# Properties predicted by machine learning (not simulated directly)

Formula; Symmetry; Method; Remark; Result
amorphous C96H4 at 2.259 g/cm³; -; ML-r2SCAN+rVV10; a learned potential made the glass; bond length averaged over all bonds 1.451 Å
BrClGe10H7NO; P-1, No. 2; ML-r2SCAN+rVV10 shifted to the HSE06 gap; -; birefringence in the long-wavelength limit 0.34
BrFRa; C2, No. 5; ML-r2SCAN+rVV10 shifted to the HSE06 gap; -; direct-transition absorption onset at α = 10 × 10⁴ cm⁻¹ 6.94 eV
Ca4O21Ta6Zn2; R3, No. 146; ML-DFT (PBEsol); -; atomic volume 12.1 Å3/atom